Neural-network predictions for materials that may not exist (not calculations).

At the ML-HSE level, amorphous Si57Al33Y10 oxynitride with 40% N (remark: a learned potential made the glass) shows a predicted Eg (with band tails) of 4.40 eV. At the ML-r²SCAN with HSE06's shift level, a-B-Ta-Si-Hf-O (cation ratio B:Ta:Si:Hf = 39:25:23:13) (remark: a learned potential made the glass; this method failed a lab check) shows a predicted Tauc gap of 5.25 eV. According to ML-r²SCAN, Na2GeO3 [P31] has a modulus of rigidity of 29.7 GPa. According to ML-r²SCAN, Sn₂Cu₈Y [C2/m] has a plasma frequency of 4.57 eV. At the ML-r²SCAN on a learned potential's paths level, F vacancy hopping in GaTi₃F₄ [Pm3̄m] (path: the easiest) shows a migration energy barrier of 0.84 eV. At the ML-r²SCAN with HSE06 band edges level, antisite Sc on the Cr sublattice (Sc_Cr) in Cr₂ScRbO₈ [Pnma] (remark: further charges may be stable) shows an acceptor ionization energy (−/0) of 2.53 eV. According to ML-r²SCAN with HSE06's shift, amorphous Hf54Al26Zr15Si5 oxynitride with 41% N (remark: a learned potential made the glass; this method failed a lab check) has a predicted Tauc gap of 3.55 eV. According to ML-r²SCAN+rVV10, Pt (111) in contact with anti-anatase-structured Mo₂N (001) (remark: this method failed a lab check) has an interface separation energy of 4.00 J/m2.